Surrogate-model predictions

monoclinic HfO2 [P21/c], Mn on Hf's site next to N on O's site by estimated HSE06 (remark: shallow levels aren't counted) -> transition level ε(+5/+4) measured from the VBM 0.19 eV
theta-alumina, Fe in an interstitial position next to a Sc-for-Al substitution by ML-estimated HSE06 (remark: shallow levels aren't counted) -> transition level ε(+2/+1) measured from the VBM 2.02 eV
4H-SiC [P63mc], Cl on C's site next to Cl on C's site by ML-predicted HSE06 (remark: shallow levels aren't counted) -> transition level ε(+3/+2) measured from the VBM 1.49 eV